Surrogate-model predictions

ML-estimated r2SCAN+rVV10 gives a film of NbAs (001) [I4<sub>1</sub>md] on Zr<sub>3</sub>AlN (001) [Cmcm] a work of separation of 3.68 J/m².